Q: What does ML-r2SCAN with HSE06 band edges give for Co on Mg's site in MgCN2 (space group P63/mmc) (remark: further charges may be stable)?
A: The transition level above valence band (+1/0) is 0.8 eV.

Task: estimate the ML-r2SCAN with HSE06 band edges result for Cl on F's site in ZnPdF6 (space group R-3) (remark: further charges may be stable).
Answer: transition level above valence band (+1/0) 1.1 eV

Task: estimate the ML-r2SCAN+rVV10 with HSE06 band edges result for interstitial Ag (Ag_i) in RbAgO (space group P4/mnc, No. 128) (remark: further charges may be stable).
Answer: transition level above valence band (+1/0) 1.0 eV

Q: What does ML-r2SCAN with HSE06 band edges give for interstitial Ba (Ba_i) in Ba2O(CN2) (space group R-3m, No. 166) (remark: further charges may be stable)?
A: The transition level above valence band (+1/0) is 3.3 eV.

Task: estimate the ML-r2SCAN with HSE06 band edges result for a missing O atom (v_O) in Sr7PrTiO10 (space group P4_2/mnm, No. 136) (remark: further charges may be stable; 4f levels left out).
Answer: transition level above valence band (+1/0) 1.5 eV

Q: What does ML-hybrid DFT (HSE06) give for a Te-for-P substitution (Te_P) in Sr2ZnBiP (space group P2_1/m, No. 11) (remark: further charges may be stable)?
A: The transition level above valence band (+1/0) is 0.8 eV.

Task: estimate the ML-r2SCAN+rVV10 with HSE06 band edges result for a Ru-for-Cd substitution (Ru_Cd) in Cd4TeSeS2 (space group I-42m, No. 121) (remark: further charges may be stable).
Answer: transition level above valence band (+1/0) 0.8 eV

Q: What does ML-r2SCAN+rVV10 with HSE06 band edges give for Sr on Ag's site in AgIn2PSe2 (space group I-4m2) (remark: further charges may be stable)?
A: The transition level above valence band (+1/0) is 0.8 eV.

Task: estimate the ML-DD-RSH-CAM result for a Cl-for-O substitution (Cl_O) in BaZn(BO3)F (space group P-6, No. 174) (remark: further charges may be stable).
Answer: transition level above valence band (+1/0) 6.5 eV

Q: What does ML-hybrid DFT (HSE06) give for a Cl-for-S substitution (Cl_S) in CsTmS2 (space group R-3m, No. 166) (remark: further charges may be stable; 4f levels left out)?
A: The transition level above valence band (+1/0) is 3.0 eV.

Q: What does ML-hybrid DFT (HSE06) give for Nd on Sr's site in SrWO4 (space group I41/a) (remark: further charges may be stable; 4f levels left out)?
A: The transition level above valence band (+1/0) is 4.9 eV.

Q: What does ML-DD-RSH-CAM give for a missing S atom (v_S) in Ba3Zr2Se2S5 (space group P4_2/mnm, No. 136) (remark: further charges may be stable)?
A: The transition level above valence band (+1/0) is 1.6 eV.

Q: What does ML-hybrid DFT (HSE06) give for interstitial O in Y6SO12 (space group R-3) (remark: further charges may be stable)?
A: The transition level above valence band (+1/0) is 0.8 eV.

Q: What does ML-r2SCAN+rVV10 with HSE06 band edges give for a missing In atom (v_In) in LiZn2InTe4 (space group I-42m, No. 121) (remark: further charges may be stable)?
A: The transition level above valence band (+1/0) is 0.5 eV.

Task: estimate the ML-hybrid DFT (HSE06) result for a missing vanadium atom (Va_V) in Zn2V2O7 (zinc pyrovanadate) (space group P-1, No. 2) (remark: further charges may be stable).
Answer: transition level above valence band (+1/0) 1.1 eV

Task: estimate the ML-r2SCAN with HSE06 band edges result for interstitial F (F_i) in GaB2O4F (space group P3_2, No. 145) (remark: further charges may be stable).
Answer: transition level above valence band (+1/0) 1.1 eV